Surrogate-model predictions

{"compound": "CaF2", "space_group": "No. 225", "system": "F_{i}–W_{Ca} pair", "method": "ML-HSE", "complex binding energy for W_{Ca}•• + F_{i}× ⇌ (W_{Ca}-F_{i})•• (positive = bound) [eV]": 0.02}
{"compound": "InGaZnO4", "space_group": "No. 10", "system": "Ga_{Zn}–Be_{In} pair, an ordered alloy", "method": "ML-estimated HSE", "complex binding energy for neutral pair from neutral constituents (positive = bound) [eV]": 2.64}
{"compound": "4H-SiC", "system": "S_{C}–F_{Si} pair", "method": "surrogate HSE", "complex binding energy for neutral pair from neutral constituents (positive = bound) [eV]": 4.53}
{"compound": "c-BN", "system": "As_{N}–Ag_{B} pair", "method": "ML-HSE", "complex binding energy for Ag_{B}• + As_{N}• ⇌ (Ag_{B}-As_{N})•• (positive = bound) [eV]": 3.05}